Properties predicted by machine learning for possibly hypothetical materials (not simulated directly).

## Cu1 La1 O1 Te1 (P4/nmm, tetragonal), at 300 K
ML-DFT (r2SCAN) results
monoisotopic lattice thermal conductivity: 2.00 W/mK